- WMoO6 (Pmn21): ML-DD-r2SCANH with spin-orbit coupling estimated VBM–CBM gap 3.24 eV